Output of a DFT surrogate.

1. Ba11Sn9Sb6P12 in C2/c: ML-r2SCAN+rVV10 bulk modulus B_0 39.8 GPa
2. Re2P/6H-SiC(0001) metal-semiconductor junction: ML-r2SCAN with HSE06 band edges (remark: this method failed a lab check) Φ_Bn 1.01 eV